Estimates for ideal, clean interfaces

We ran estimated r2SCAN+rVV10 on tetragonal HfH<sub>2</sub> (112)/hexagonal WN (0001) and found that its work of separation W<sub>sep</sub> is 4.32 J/m^2.

When hexagonal CaIn<sub>2</sub>P<sub>2</sub> (10-10)/cubic CdS (110) is calculated with estimated r2SCAN+rVV10, the work of separation W<sub>sep</sub> is 0.77 J/m^2.

We ran estimated r2SCAN+rVV10 on Fm-3m CoSi2(110) on Cmcm ScGe(001) and found that its work of separation W<sub>sep</sub> is 2.43 J/m^2.

When orthorhombic Si<sub>2</sub>N<sub>2</sub>O (100)/hexagonal K<sub>3</sub>P (0001) is calculated with estimated r2SCAN+rVV10, the work of separation W<sub>sep</sub> is 1.55 J/m^2.

We ran estimated r2SCAN+rVV10 on cubic SrTl (100)/hexagonal NbSi<sub>2</sub> (10-10) and found that its work of separation W<sub>sep</sub> is 2.11 J/m^2.

We ran estimated r2SCAN+rVV10 on monoclinic Ni<sub>3</sub>Sn<sub>4</sub> (100)/ferroelectric orthorhombic HfO<sub>2</sub> (100) (remark: this method failed a lab check: work of separation) and found that its work of separation W<sub>sep</sub> is 1.28 J/m^2.

We ran estimated r2SCAN+rVV10 on tetragonal HgI<sub>2</sub> (001)/orthorhombic P (010) and found that its work of separation W<sub>sep</sub> is 0.23 J/m^2.

When hexagonal Ti<sub>3</sub>Se<sub>4</sub> (10-10)/delafossite PtCoO<sub>2</sub> (11-20) is calculated with estimated r2SCAN+rVV10, the work of separation W<sub>sep</sub> is 2.09 J/m^2.

When orthorhombic Pd<sub>3</sub>S (001)/cubic HfW<sub>2</sub> (110) is calculated with estimated r2SCAN+rVV10, the work of separation W<sub>sep</sub> is 4.76 J/m^2.

When cubic CoSi (111)/hexagonal MnBi (10-10) is calculated with estimated r2SCAN+rVV10, the work of separation W<sub>sep</sub> is 2.16 J/m^2.

We ran estimated r2SCAN+rVV10 on bcc Nb (110)/L12 VIr<sub>3</sub> (111) and found that its work of separation W<sub>sep</sub> is 5.42 J/m^2.

When I4/mmm In(101) on P63/mcm Hf5Si3(0001) is calculated with estimated r2SCAN+rVV10, the work of separation W<sub>sep</sub> is 2.55 J/m^2.

When Pnma MoGe2(101) on Pm-3n V3Sn(100) is calculated with estimated r2SCAN+rVV10, the work of separation W<sub>sep</sub> is 3.61 J/m^2.

We ran estimated r2SCAN+rVV10 on hexagonal Pt<sub>2</sub>Ge (10-11)/rock-salt LaBi (100) and found that its work of separation W<sub>sep</sub> is 2.04 J/m^2.

When a film of Ir (001) on MgB<sub>2</sub> (10−11) is calculated with estimated r2SCAN+rVV10 (remark: this method has passed no lab check, and failed one on pairs that react), the work of separation W<sub>sep</sub> is 4.56 J/m^2.

When tetragonal Zr<sub>3</sub>Te (100)/orthorhombic SrZrO<sub>3</sub> (010) is calculated with estimated r2SCAN+rVV10 (remark: this method failed a lab check: work of separation), the work of separation W<sub>sep</sub> is 2.21 J/m^2.

We ran estimated r2SCAN+rVV10 on hexagonal TaSi<sub>2</sub> (10-11)/rhombohedral GaF<sub>3</sub> (01-12) (remark: this method failed a lab check: work of separation) and found that its work of separation W<sub>sep</sub> is 0.88 J/m^2.

When B2 VTc (100)/bcc Ra (110) is calculated with estimated r2SCAN+rVV10, the work of separation W<sub>sep</sub> is 1.81 J/m^2.

When monoclinic Nb<sub>2</sub>Se (100)/cubic SrMg (110) is calculated with estimated r2SCAN+rVV10, the work of separation W<sub>sep</sub> is 1.37 J/m^2.

We ran estimated r2SCAN+rVV10 on cubic Sc<sub>3</sub>InN (100)/C15 YNi<sub>2</sub> (100) and found that its work of separation W<sub>sep</sub> is 2.7 J/m^2.

When a film of Ti (0001) on ReO<sub>3</sub> (110) is calculated with estimated r2SCAN+rVV10 (remark: this method has passed no lab check, and failed one on pairs that react), the work of separation W<sub>sep</sub> is 5.16 J/m^2.

We ran estimated r2SCAN+rVV10 on R-3m Bi2Se3(0001) on I-42m Cu2CdGeTe4(110) and found that its work of separation W<sub>sep</sub> is 0.29 J/m^2.

When TaN (10-10) (P-6m2)/triclinic Nb<sub>2</sub>Se<sub>9</sub> (010) is calculated with estimated r2SCAN+rVV10 (remark: this method failed a lab check: work of separation), the work of separation W<sub>sep</sub> is 0.52 J/m^2.

When tetragonal NbTe<sub>4</sub> (100)/trigonal TiTe<sub>2</sub> (0001) is calculated with estimated r2SCAN+rVV10, the work of separation W<sub>sep</sub> is 0.27 J/m^2.